Machine-learning estimates, not calculations

h-BN (P63/mmc), Ga on B's site next to Hf on B's site; surrogate HSE06; stabilization energy of the pair in Ga_B(0) + Hf_B(-1) → Ga_B–Hf_B(-1) 1.1 eV
anatase (TiO2), complex of a Si_O substitution and yttrium replacing a titanium atom; ML-predicted HSE06; energy gain upon Si_O(0) + Y_Ti(-1) → Si_O–Y_Ti(-1) 0.09 eV
diamond (C), Bi at a site normally held by C directly beside K at an interstitial site; surrogate HSE06; stabilization energy of the pair in Bi_C(+1) + K_i(+1) → Bi_C–K_i(+2) -0.88 eV
alpha-quartz SiO2 (P3221), vacancy of O next to interstitial K; surrogate HSE06; binding energy of the pair in charge state -1 0.87 eV
HfO2 (Pca21), nearest-neighbor pair of interstitial K and interstitial H; estimated HSE06; E_B (neutral) 3.62 eV
β-Ga2O3 (C2/m), Mg on the Ga site paired with a Be atom at an interstitial site; estimated HSE06; binding energy (positive if they attract) (between neutral defects) 4.34 eV
α-Al2O3 (R-3c), La on Al's site next to interstitial K; surrogate HSE06; binding energy at E_F = the valence band's top -0.23 eV
2H-MoS2 (P63/mmc), Li on Mo's site next to interstitial F; surrogate HSE06; binding energy (positive if they attract) (Li_Mo(-1) + F_i(-1) → Li_Mo–F_i(-2)) 0.6 eV
sinoite (Si2N2O), interstitial Ni atom adjacent to C on the N sublattice; estimated HSE06; binding energy with pair and constituents neutral 1.4 eV
HfZrO4 (Pc), complex of the Re_Zr substitutional defect and F at a site normally held by O at nearest-neighbour separation, an ordered alloy; surrogate HSE06; complex binding energy with E_F at the host's own trapped hole's level -0.5 eV
zinc-blende ZnSe, single Hf atom replacing Zn with Mg occupying one Zn site as its nearest neighbour; estimated HSE06; neutral-state association energy 0.1 eV
zinc-blende AlAs (F-43m), nearest-neighbour pair of Na at a site normally held by Al and an extra As atom between lattice sites; ML-predicted HSE06; binding energy (positive if they attract) (Na_Al(-2) + As_i(+1) → Na_Al–As_i(-1)) 1.35 eV
InGaZnO4 (P2/m), complex of Cd substituting for Zn and an O_Ga substitution, an ordered alloy; ML-HSE06; defect-pair binding energy for Cd_Zn(0) + O_Ga(-1) → Cd_Zn–O_Ga(-1) 0.35 eV
germanium, nearest-neighbor pair of Zn at a Ge site and a Zn atom occupying a Ge site; ML-predicted HSE06; binding energy (positive if they attract) (Zn_Ge(-2) + Zn_Ge(-2) + 3 h⁺ → Zn_Ge–Zn_Ge(-1)) -0.11 eV
4H-SiC (P63mc), Au on Si's site next to interstitial vanadium (V, which isn't a vacancy); ML-HSE06 hybrid DFT; pairing energy (positive means attraction) for p-type limit, EF = Ev 1.59 eV
bixbyite In2O3, nearest-neighbour pair of Mo occupying one In site and Li on the In sublattice; ML-estimated HSE06; binding energy (positive if they attract) (Li_In(-1) + Mo_In(+3) → Li_In–Mo_In(+2)) 1.7 eV
monoclinic ZrO2, Mn on Zr's site next to N on O's site; estimated HSE06; association energy for Mn_Zr(0) + N_O(-1) → Mn_Zr–N_O(-1) 0.39 eV
diamond cubic Si (Fd-3m), N interstitial beside a Ga atom occupying a Si site; surrogate HSE06; binding energy (positive if they attract) (Fermi level at the valence band's top) 0.93 eV
hexagonal La2O3 (P-3m1), complex of Si on the La site and a H interstitial; estimated HSE06; binding energy (positive if they attract) (between neutral defects) 4.11 eV
rhombohedral LaAlO3 (R-3c), Be_La-Ca_La complex; estimated HSE06; E_B (neutral) 0.64 eV
zinc-blende ZnS (F-43m), nearest-neighbour pair of a single Ge atom replacing Zn and the Y-on-Zn substitution; surrogate HSE06; binding energy (positive if they attract) (between neutral defects) 0.43 eV
zircon-type HfSiO4, complex of the N-on-O substitution and a single Ag atom replacing Si at nearest-neighbour separation; ML-predicted HSE06; binding energy (positive if they attract) (Ag_Si(-3) + N_O(-1) → Ag_Si–N_O(-4)) -1.61 eV
hexagonal GaN, interstitial Cl next to interstitial N; ML-predicted HSE06; complex binding energy, Cl_i(0) + N_i(0) → Cl_i–N_i(0) 1.7 eV
romarchite (SnO), one Al atom in place of a host Sn atom paired with As substituting for O at nearest-neighbour distance; ML-HSE06; E_B (neutral) 0.95 eV